Approximate values: calculated results with some random noise added.

Using approximate DFT-HSE06, we find that the pair binding energy for neutral pair from neutral constituents (positive if bound) for the (Zr_Si + Zr_Si) complex in low quartz (silicon dioxide) is 0.19 eV.
For the (H_i + H_i) complex in 2H-tungsten(IV) selenide (P63/mmc), approximate DFT-HSE06 gives the pair binding energy for neutral pair from neutral constituents (positive if bound) as about 1.67 eV.
Approximate DFT-HSE06 puts the pair binding energy for neutral pair from neutral constituents (positive if bound) for F on O's site next to interstitial F in bixbyite In2O3 (Ia-3) (remark: F_i can rearrange into a lower defect) at about 2.4 eV.
Using approximate DFT-HSE06, we find that the pair binding energy for neutral pair from neutral constituents (positive if bound) for the (Si_Ge + N_Ge) complex in diamond-cubic germanium is about 0.55 eV.
